Estimates, from a fitted model

For each compound: ML-estimated lattice constant c [Å]; ML-estimated heat of formation [eV/atom]; ML-estimated atomic volume [Å³]
Tl2Y6BaSi3B6O26 (P6mm), 6.19 -3.16 12.0
SrBaCO3 (P63mc), 10.09 -2.63 17.0
GdNi3O6H6Cl3 (P-3m1), 7.53 -1.51 11.7
YBaCo3.58Fe0.42O7 (P31c), 9.09 -2.11 13.5
LiBrO3 (R3m), 7.48 -0.73 13.3
Ta6Mg3O11 (P-3m1), 8.30 -2.73 11.8
Ga2Mg2Sr (I4/mmm), 11.60 -0.34 24
SrSb0.9Bi0.1Se2F (P4/nmm), 15.93 -1.81 24
Al0.0375Ga0.5875Cu0.61Ge0.385S2 (I-42d), 10.51 -0.68 19.7
CaYBO4 (I4/mmm), 9.13 -3.45 12.7
Ca0.79Sr0.21Pd3P (I41md), 6.57 -0.85 17.1
TbPMg (P63/mmc), 8.26 -1.08 21
huntite-type Fe3PrB4O12, 8.19 -2.47 10.1
ordered ErSe0.5S0.5 (P63/mmc), 10.74 -2.13 21
Rb0.6Fe1.66Zr7.4O16 (I4/m), 8.76 -3.39 12.3
CuNbKP2O11 (P61), 12.35 -2.26 14.4